# A fitted model's guesses for known or invented materials

Task: estimate the ML-r²SCAN result for Hf2N2S (space group #71).
Answer: distance to the next conduction band 0.5 eV

Task: estimate the ML-r²SCAN result for C16H16CuN4O8 (space group #2).
Answer: distance to the next conduction band 0.6 eV

Q: What does ML-r2SCAN+rVV10 give for Cs2CaMgBi2 (space group #115)?
A: The distance to the next conduction band is 0.6 eV.

Q: What does ML-r²SCAN give for Li3AgAu2Ga6O12 (space group #162)?
A: The distance to the next conduction band is 1.8 eV.

Q: What does ML-r2SCAN+rVV10 give for TaBr2Cl2 (space group #71)?
A: The distance to the next conduction band is 0.3 eV.

Q: What does ML-r2SCAN+rVV10 give for Cs2CaIF3 (space group #71)?
A: The distance to the next conduction band is 0.4 eV.

Task: estimate the ML-r2SCAN+rVV10 result for Tl2CdSnCl6 (space group #1).
Answer: distance to the next conduction band 0.5 eV

Q: What does ML-r²SCAN give for Ba4HfAs2O14 (space group #6)?
A: The distance to the next conduction band is 0.2 eV.

Q: What does ML-r2SCAN+rVV10 give for As2H8C7S2O5 (space group #36)?
A: The distance to the next conduction band is 0.0 eV.

Task: estimate the ML-r2SCAN+rVV10 result for Si12H10CaF3O3 (space group P-1).
Answer: distance to the next conduction band 0.2 eV

Task: estimate the ML-r²SCAN result for Rb2TaSF5 (space group #107).
Answer: distance to the next conduction band 0.1 eV

Task: estimate the ML-r²SCAN result for RbAg3SeS (space group #12).
Answer: distance to the next conduction band 1.3 eV